Machine-learning estimates, not calculations

Formula	Functional	Remark	Ideal work of separation [J m-2]
Pnnm NiSb2(101) on Cmcm CsCuO(010)	ML-estimated r2SCAN+rVV10	this method failed a lab check: work of separation	0.49